Machine-learning estimates, not calculations

compound  symmetry  case  functional  remark  result
monoclinic HfO2  -  interstitial N atom next to the Re_Hf substitutional defect  ML-predicted HSE06  shallow levels aren't counted  +5/+4 level, VBM-referenced 1.02 eV
bulk 2H-MoS2  -  nearest-neighbour pair of the W_Mo substitutional defect and a single N interstitial  ML-HSE06  -  E_B (neutral) 0.11 eV
InGaZnO4  P2/m  Be substituting for Ga next to a Si atom occupying an In site, an ordered alloy  ML-estimated HSE06  -  binding energy at E_F = the conduction band's bottom 0.4 eV
ZnSe  F-43m  Ni migration by the vacancy mechanism, zinc-blende, on Zn's site, paired with a vacancy of Zn, charge -1  estimated r2SCAN  -  migration energy 1.32 eV
SiC  -  substitutional La on the Si sublattice diffusing with a Si vacancy in the 0 charge state, 3C  estimated r2SCAN  -  rate-limiting migration barrier 5.39 eV
diamond-cubic Ge  -  complex of an extra, interstitial carbon atom and interstitial cobalt  ML-HSE06  shallow levels aren't counted  transition level for 0/-1 relative to the VBM 0.75 eV
wurtzite GaN  P63mc  one Co atom in an interstitial position immediately neighbouring the Zr_Ga substitutional defect  ML-HSE06  shallow levels aren't counted  E(+3/+2) − E_VBM 0.79 eV
rutile GeO2  -  complex of Ca substituting for Ge and an extra K atom between lattice sites at nearest-neighbour separation  surrogate HSE06  -  binding energy (positive if they attract) (Ca_Ge(-2) + K_i(+1) → Ca_Ge–K_i(-1)) 1.07 eV
α-quartz SiO2  -  complex of P occupying one O site and one P atom in place of a host O atom at nearest-neighbour separation  surrogate HSE06  shallow levels aren't counted  transition level above valence band (+1/0) 3.24 eV
bixbyite In2O3  -  nearest-neighbor pair of interstitial manganese and phosphorus on the oxygen site  ML-HSE06  -  complex binding energy with E_F at the host's own trapped hole's level -4.16 eV
cubic AlAs (aluminum arsenide)  F$\bar{4}$3m  vanadium diffusing interstitially, zinc-blende, q=0  ML-estimated r2SCAN  -  migration barrier 1.5 eV
Si-I  -  Te substituting for Si paired with a Co interstitial  ML-HSE06  shallow levels aren't counted  ε(+3/+2) referenced to the valence band edge 0.13 eV
β-Ga2O3  -  C atom occupying an O site paired with N in place of one O atom  ML-predicted HSE06  shallow levels aren't counted  +5/+4 level, VBM-referenced 0.65 eV
β-Si3N4  -  Sb atom occupying a Si site beside a Li atom occupying a Si site  ML-estimated HSE06  -  binding energy (positive if they attract) (Li_Si(-3) + Sb_Si(-1) → Li_Si–Sb_Si(-4)) -0.83 eV
diamond (C)  -  substitutional Sc on the C site adjacent to Be on the C sublattice  ML-predicted HSE06  -  binding energy for Be_C(0) + Sc_C(+1) → Be_C–Sc_C(+1) 5.74 eV
Al2O3  -  -3 state of Mn_Al with a neighbouring V_Al, corundum  ML-estimated r2SCAN  -  diffusion barrier 2.49 eV
Rh  Fm-3m  Rh-site Sb with an adjacent Rh vacancy, fcc  ML-predicted r2SCAN  -  energy barrier for diffusion (excluding formation) 1.74 eV
c-BAs  -  substitutional Ti on the B site and Fe on the B sublattice side by side  ML-HSE06  -  reaction energy gain for Fe_B(+1) + Ti_B(+1) → Fe_B–Ti_B(+2) -0.11 eV
SnO2  P42/mnm  +2 state of mobile interstitial Ba, rutile  ML-predicted r2SCAN  -  diffusion barrier 1.43 eV
monoclinic ZrO2  P21/c  cadmium on the zirconium site next to nitrogen substituting for oxygen  estimated HSE06  -  association energy for Cd_Zr(-2) + N_O(+4) → Cd_Zr–N_O(+2) 2.85 eV
fluorite CaF2  -  Si on Ca's site next to interstitial F  ML-estimated HSE06  -  fixed-charge binding energy for Si_Ca(+2) + F_i(-1) → Si_Ca–F_i(+1) 1.68 eV
InP  -  C_In with a neighbouring V_In with charge -2, zinc-blende  ML-predicted r2SCAN  -  migration energy 3.09 eV
wurtzite ZnO  P63mc  N replacing an O atom paired with interstitial C  ML-estimated HSE06  shallow levels aren't counted  thermodynamic charge transition level (+2/+1) from the valence band 0.34 eV
GaAs  -  Cu on interstitial sites carrying total charge 0, zinc-blende  estimated r2SCAN  -  hopping barrier for long-range diffusion 0.29 eV
rhombohedral LaAlO3  R-3c  silver in place of one lanthanum atom paired with a chromium interstitial  ML-HSE06  -  stabilization energy of the pair in Ag_La(-2) + Cr_i(+2) → Ag_La–Cr_i(0) 1.77 eV
tetragonal SrTiO3  -  complex of substitutional Fe on the Sr sublattice and a Sr atom at an interstitial site  ML-HSE06  -  binding energy (positive if they attract) (Fe_Sr(0) + Sr_i(+2) → Fe_Sr–Sr_i(+2)) 0.6 eV
tungstenite (WS2)  P63/mmc  Zn on W's site next to a vacancy of W  surrogate HSE06  -  binding energy (positive if they attract) (Zn_W(-1) + v_W(-1) → Zn_W–v_W(-2)) 0.99 eV
CuAu-I ordered InGaAs2  -  interstitial Be beside Li substituting for In, an ordered alloy  estimated HSE06  -  complex binding energy, Li_In(-2) + Be_i(+2) → Li_In–Be_i(0) 1.84 eV
hexagonal La2O3  P-3m1  Ta on La's site next to W on La's site  surrogate HSE06  -  binding energy (positive if they attract) (Fermi level at mid-gap) 0.06 eV
3C-GaP  -  nearest-neighbor pair of a Mo_Ga substitution and F in place of one P atom  ML-predicted HSE06  -  pair binding energy (F_P(+1) + Mo_Ga(+1) → F_P–Mo_Ga(+2)) 0.53 eV
bulk 2H-WSe2  -  Zr on the W sublattice adjacent to N substituting for Se  ML-HSE06  shallow levels aren't counted  transition level above valence band (-2/-3) 1.27 eV
Y2O3  -  As_O–V_O pair in charge state +1, bixbyite  ML-estimated r2SCAN  -  kinetic barrier to long-range diffusion 2.26 eV